| crystal | theory | remark | modulus of elasticity in tension [GPa] |
|---|---|---|---|
| glassy Hf0.55La0.38Si0.07O1.81 | ML-r2SCAN+rVV10 | a learned potential made the glass | 108 |